Predictions of a model fitted to DFT for real and hypothetical materials (not simulated directly).

ML-r²SCAN with HSE06 band edges predicts that In at the Cd position (In_Cd) in tetragonal BeCdSi2P4 (space group #82) (remark: further charges may be stable) has a (0/+1) CTL above the VBM of 2.0 eV.

ML-r²SCAN predicts that trigonal Al2PtC (space group #164) has a shear modulus μ of 74 GPa.